Rough figures, taken from calculations and perturbed at random

| Crystal | Space group | System | Method | Remark | Result |
|---|---|---|---|---|---|
| wurtzite GaN | - | 1NN complex of C on the Ga sublattice with P substituting for N | approximate HSE06 | C_Ga–P_N(+1) can rearrange into a lower defect; C_Ga–P_N can rearrange into a lower defect | defect-pair binding energy for C_Ga(+1) + P_N(0) → C_Ga–P_N(+1) 1.55 eV |
| hafnon, HfSiO4 | - | empty O lattice site adjacent to the Si_Hf substitutional defect | approximate HSE06 | - | neutral-state association energy 1.03 eV |
| orthorhombic Si2N2O | - | F_O-O_N pair | approximate HSE06 | - | energy lowering upon pairing, F_O(+1) + O_N(+1) → F_O–O_N(+2) -0.67 eV |
| zinc-blende ZnSe | - | 1NN complex of In occupying one Zn site with substitutional Li on the Zn site | approximate HSE06 | - | binding energy (attraction positive) for In_Zn(+1) + Li_Zn(-1) → In_Zn–Li_Zn(0) -0.02 eV |
| θ-Al2O3 | - | vacant Al site in the first coordination shell of the H_i defect | approximate HSE06 | - | binding energy in the neutral charge state 6.16 eV |
| cuprite Cu2O | - | Cl on the O site paired with Na on the Cu site | approximate HSE06 | Cl_O–Na_Cu(-1) has rearranged away from the named sites; the host may rearrange around Cl_O(-1) | binding energy for Cl_O(-1) + Na_Cu(0) → Cl_O–Na_Cu(-1) 0.25 eV |
| cubic GaAs | - | 1NN complex of the As_Ga substitutional defect with S on the As sublattice | approximate HSE06 | - | equilibrium binding energy at the valence band's top -0.68 eV |
| zinc-blende BAs | - | interstitial H next to interstitial H | approximate HSE06 | - | binding energy (positive if they attract) (Fermi level at the valence band's top) 0.67 eV |
| molybdenite (MoS2) | P63/mmc | complex of phosphorus at a sulfur site and titanium replacing a molybdenum atom | approximate HSE06 | - | binding energy of the -2 complex -0.63 eV |
| diamond | - | nearest-neighbour configuration of the C monovacancy and B substituting for C | approximate HSE06 | - | binding energy (positive if they attract) (B_C(-1) + v_C(+1) → B_C–v_C(0)) 2.44 eV |
| HfZrO4 | Pc | vacancy on the Zr sublattice directly beside a single W atom replacing Hf, an ordered alloy | approximate HSE06 | v_Zr can rearrange into a lower defect; a level of W_Hf–v_Zr may be missing | pair binding energy (W_Hf(+2) + v_Zr(-4) → W_Hf–v_Zr(-2)) 1.91 eV |
| β-Ga2O3 | - | F_O-S_O pair | approximate HSE06 | - | binding energy with the Fermi level at mid-gap -0.01 eV |
| β-Si3N4 | - | Ge_Si substitution paired with a H_i interstitial | approximate HSE06 | - | complex binding energy for total charge +1 0.13 eV |
| silicon | - | nearest-neighbor pair of an extra, interstitial Li atom and Pt substituting for Si | approximate HSE06 | - | binding energy (positive if they attract) (Pt_Si(-1) + Li_i(+1) → Pt_Si–Li_i(0)) 0.54 eV |
| baddeleyite-type HfO2 | - | complex of La replacing a Hf atom and Lu at a Hf site | approximate HSE06 | - | binding energy with the Fermi level at the conduction band's bottom 0.02 eV |
| tetragonal rutile SnO2 | - | Ga at a site normally held by Sn as a nearest neighbour of Ta on the Sn sublattice | approximate HSE06 | - | binding energy (Fermi level at mid-gap) 0.51 eV |